Predictions of a model fitted to DFT (not simulated directly):

an ML model of a learned potential gives amorphous Al49Sb27Sc24 oxide a specific mass of 3.80 g cm⁻³.